orthorhombic Rb2KHgCl5 (rubidium potassium mercury chloride) [Cmc2_1, No. 36] by ML-r2SCAN+rVV10 → estimated VBM–CBM gap 2.95 eV
rhombohedral RbK3Tl4Cl8 (rubidium potassium thallium chloride) [R32, No. 155] by ML-r2SCAN+rVV10 → effective mass of holes 2.19 m_0
NdSb(100) contact on SrS(100) by ML-r2SCAN+rVV10 with HSE06 band edges (remark: this method failed a lab check; 4f levels left out) → barrier height Φ_Bn 1.22 eV
Tl2SnSb2S6 [P-3], (0001) surface, from the bulk band edges by ML-HSE06 hybrid DFT → ionization potential 5.15 eV
NdIrSbO6 [P312] by ML-r2SCAN meta-GGA → shear modulus G 56 GPa
non-crystalline SiO2-La2O3-TiO2 (molar ratio 83.1:12.4:4.5) by ML-r2SCAN meta-GGA (remark: a learned potential made the glass) → estimated energy gap including band tails 3.94 eV
Ca2Zr2VPbO10 [I41md] by ML-r2SCAN+U and HSE06 → ε_∞ 4.41
monoclinic ordered Bi2Te1.5Se1.5 [Cm, No. 8] by ML-r2SCAN and r2SCAN+rVV10 → ε_∞ 20.3